ML-r²SCAN+U gives Li2Mn2Pb3O9 [P-3m1, No. 164] a highest zone-center longitudinal optical phonon frequency of 730 1/cm.